Machine-learning estimates, not calculations

surrogate HSE gives silicon substituting for oxygen neighboring zirconium substituting for hafnium in monoclinic HfO2 (P21/c) (remark: shallow levels aren't counted) a (-/2-) CTL above the VBM of 3.42 eV.